Estimated by a model fitted to DFT

At the ML-r2SCAN level, O hopping via vacancies in SiC (P63mc) (4H, on C's site, paired with a vacancy of C, charge -2) shows a migration barrier of 3.89 eV.